# A fitted model's guesses

At the ML-r²SCANh level, BaLu2O4 (space group #173) shows a high-frequency dielectric constant of 3.8.